Formula; Space group; Case; Theory; Remark; Result
BaSnO3/NaTaO3 interface grown on AgSbO3(001); -; -; an ML model of a dielectric-dependent hybrid+SOC; this method failed a lab check; valence band lineup (BaSnO3 measured from NaTaO3) -0.2 eV
Al2GeB2Se4; P1, No. 1; -; ML-r2SCAN and r2SCAN+rVV10; -; static εr 9
Dy2Mn3Be8CuO16; P2_1/c, No. 14; at 300 K; ML-r2SCAN+U; -; phonon thermal conductivity of the isotopically pure crystal 5 W/(m K)
Al2VFe; P4/mmm; -; ML-DFT-r2SCAN; -; rigidity modulus 85 GPa
Na4MgF6; R-3c, No. 167; -; ML-DFT-r2SCAN; without LO-TO splitting; maximum zone-center phonon frequency (no LO-TO splitting) 494 cm-1
Nb2Se3 on top of AlAs(110); -; -; ML-DFT-r2SCAN; -; interface energy 0.9 J/m2
Ra2ScPuO6(311) slab; Fm-3m, No. 225; from the bulk band edges; ML-DFT-HSE06; -; ionization energy 5.2 eV
Sc5Rh4Ge10; P4/mbm, No. 127; neutral Rh vacancy, Rh-rich; ML-DFT-r2SCAN; -; formation energy E_f 2.1 eV
MgCu2(111) [Fd-3m]/Mg3Sb2(10-11) [P-3m1] Schottky contact, coincidence cell 2; -; -; ML-r2SCAN+rVV10 with HSE06 band edges; this method failed a lab check; φBn 0.1 eV
InGaSnF6; P3m1, No. 156; -; ML-r2SCAN+rVV10; -; effective mass (holes) 4 mₑ
HfVBr6; P-31m, No. 162; at 300 K; ML-r2SCAN+U+rVV10; -; phonon thermal conductivity of the isotopically pure crystal 2.1 W/(m K)
Y13Si2(212) slab; P-1, No. 2; -; ML-DFT-r2SCAN; -; electron work function 3.2 eV
CsYTe2; R-3m, No. 166; -; ML-r2SCAN+rVV10; -; electron band mass 0.5 mₑ
1L SnSe2 in contact with NbN(100); -; -; ML-r2SCAN+rVV10 with HSE06 band edges; this method failed a lab check; φBn 0.0 eV
Zn2Ni3O8; P63mc; -; ML-r2SCAN+U; -; effective mass (holes) 5 mₑ
Rb3BeH5; I4/mcm; (100) surface, from the bulk band edges; ML-DFT-r2SCAN; -; ionization energy 3.4 eV
RuWO5(1-10) slab; P-1, No. 2; -; ML-r2SCAN+rVV10; -; surface energy σ 1.2 J/m2
Ca4BiO(PO4)3; P21/m; -; ML-DFT-r2SCAN; -; predicted Eg 4.5 eV
Y6HfAl9Zn6Ag5; Pmmm, No. 47; -; ML-DFT-r2SCAN; -; predicted Eg 0.0 eV
Ti4ReN2(100) slab; I4/mmm, No. 139; -; ML-RPBE; -; RPBE adsorption energy of OH -1.9 eV
Pt2Si on top of 6H-SiC(0001); -; -; ML-r2SCAN with HSE06 band edges; this method failed a lab check; φBn 1.5 eV
amorphous Sn57Zn28Mg15 oxide; -; -; ML-r2SCAN+rVV10; a learned potential made the glass; gravimetric density 6.0 g/cm³
AlBO3; P21/c; -; ML-DFT-HSE06; without LO-TO splitting; maximum zone-center phonon frequency (no LO-TO splitting) 1354 cm-1
In0.25Al0.75As0.75Sb0.25/InxAl1−xAs (x = 0.9375) interface grown on In0.125Al0.875As(001); -; -; ML-HSE06+SOC; this method failed a lab check; conduction band lineup (In0.9375Al0.0625As measured from In0.25Al0.75As0.75Sb0.25) -0.8 eV
Mg4Ir7P6(332) slab; Im-3m, No. 229; -; ML-DFT-r2SCAN; -; electron work function 4.3 eV
Sc3VNi8Te12; R-3m, No. 166; -; ML-r2SCAN+rVV10; -; compression modulus 69 GPa
HSr2Mg2ScN4; P2_1, No. 4; -; ML-DFT-r2SCAN; -; predicted Eg 2.4 eV
1L BiOBr in contact with As(01-12); -; -; ML-r2SCAN+rVV10; -; unrelaxed separation energy per unit area 0.3 J/m2
Fr3Na3P2S6; P2_13, No. 198; -; ML-DFT-r2SCAN; -; effective mass (holes) 13 mₑ
CuGaMoO5; Pc; -; ML-DFT-r2SCAN; -; electron band mass 2.7 mₑ
Sc3YO6; R-3, No. 148; pair of Sc_Y and Y_Sc antisite defects, charge: 0; ML-DFT-r2SCAN; -; close anti-site pair energy -0.1 eV
1L MoSi2N4 in contact with PdTe2; -; -; ML-r2SCAN+rVV10 with HSE06 band edges; this method failed a lab check; φBn 1.1 eV